Properties predicted by machine learning (not first-principles results):

## Y6TcBr10 (P-1)
ML-r2SCAN + spin-orbit coupling results
spin splitting ΔEVB: 0.00 meV

## KNaHF (P4/mmm, No. 123)
ML-r2SCAN + spin-orbit coupling results
spin splitting ΔEVB: 0.00 meV

## KNaGeF₆ (P312, No. 149)
ML-r2SCAN + spin-orbit coupling results
spin splitting ΔEVB: 1.48 meV

## CsRbMo₃O₁₀ (P-1, No. 2)
ML-r2SCAN + spin-orbit coupling results
spin splitting ΔEVB: 0.00 meV

## Li₂Zn₂USe₆ (C2/m, No. 12)
ML-r2SCAN + spin-orbit coupling results
spin splitting ΔEVB: 0.00 meV

## LiV₂O₄(IO₃)₃ (P1, No. 1)
ML-r2SCAN + spin-orbit coupling results
spin splitting ΔEVB: 0.89 meV

## La₄H₁₅C₅N₃O₁₃ (P-1, No. 2)
ML-r2SCAN + spin-orbit coupling results
spin splitting ΔEVB: 0.00 meV

## LuAsO3 (P21/m)
ML-r2SCAN + spin-orbit coupling results
spin splitting ΔEVB: 0.00 meV